Machine-learning estimates, not calculations

According to estimated r2SCAN+rVV10, a ThO2 (111) [Fm-3m]/AlP (111)A [F-43m] junction has a work of interfacial separation of 1.63 J/m^2.

According to estimated r2SCAN+rVV10, a Li (110) [Im-3m]/OsSi (100) [P2_13] junction (remark: this method failed a lab check: work of separation) has a work of interfacial separation of 2.62 J/m^2.